Estimates for ideal, clean interfaces

According to ML-predicted r2SCAN+rVV10, a Ti6Ge5(010)/TlAlF4(001) stack (remark: this method failed a lab check: work of separation) has a work of separation of 0.35 J/m². According to ML-predicted r2SCAN+rVV10, an Ir(100)/NbRh3(110) stack has a work of separation of 5.9 J/m². At the ML-predicted r2SCAN+rVV10 level, P63/mcm Y5Si3(10-10) on I4/mmm Ba3In2O6(001) (remark: this method failed a lab check: work of separation) shows a work of separation of 1.78 J/m². According to ML-predicted r2SCAN+rVV10, a Cr5B3(101)/AlAs(100) stack (remark: this method failed a lab check: work of separation) has a work of separation of 3.22 J/m². At the ML-predicted r2SCAN+rVV10 level, a BaCu2Se2(001)/Cu2ZnSiS4(110) stack shows a work of separation of 0.79 J/m². At the ML-predicted r2SCAN+rVV10 level, I4/m Nb4N5(001) on Fm-3m HfN(100) shows a work of separation of 3.52 J/m². At the ML-predicted r2SCAN+rVV10 level, a MgCl2(0001)/YOF(0001) stack shows a work of separation of 0.32 J/m². At the ML-predicted r2SCAN+rVV10 level, CuAu(101) on CrB-structured NbB(111) (remark: this method has passed no lab check, and failed one on pairs that react) shows a work of separation of 3.21 J/m².